| compound | space group | theory | result |
|---|---|---|---|
| BAuOS | #4 | ML-r2SCAN shifted to the HSE06 gap | onset of direct absorption at 1 per μm 2.80 eV |
| Ca$_{2}$Al$_{2}$Ga$_{3}$CuRu$_{2}$ | #62 | ML-r2SCAN | volume 17.9 Å³/atom |
| Mn4Be2Al12Ir9 | R-3m | ML-revTPSS | lead of parallel spins over the best other order -33 meV per magnetic atom |
| ZnSe0.4375Te0.5625/Hg0.0625Zn0.9375Te on GaSb(110) | - | ML-HSE06 with spin–orbit coupling | predicted first layer's gap 1.41 eV |
| Zn$_{3}$WS$_{3}$O$_{15}$ | #146 | ML-PBEsol+U | strongest infrared line's intensity 4301 km/mol |
| Fe-In compound FeIn$_{5}$ | #10 | ML-r2SCAN | Poisson ratio 0.338 |
| magnesium gallium copper germanide (Mg$_{3}$GaCu$_{2}$Ge$_{3}$) | #40 | ML-r2SCAN | daylight through a 10 nm film 19.3 % |
| Hf2FePtBi2 | I-42d | ML-r2SCAN shifted to the HSE06 gap | onset of direct absorption at 10 per μm 1.74 eV |
| calcium sodium chromium oxide (Ca$_{2}$Na$_{2}$Cr$_{2}$O$_{9}$) | #60 | ML-HSE06 | predicted least direct gap with spin-orbit coupling 4.00 eV |
| K2CeTe3O12 | R-3m | ML-r2SCAN | distance to the next conduction band of its spin 0.25 eV |
| CsHF$_{2}$ (cesium bifluoride) | #140 | ML-r2SCAN+rVV10 shifted to the HSE06 gap | refractive index at 589 nm (across c) 1.44 |
| Zn$_{10}$H$_{12}$CuN$_{8}$S$_{2}$ | #14 | ML-r2SCAN+rVV10 | gap slope with pressure 24 meV/GPa |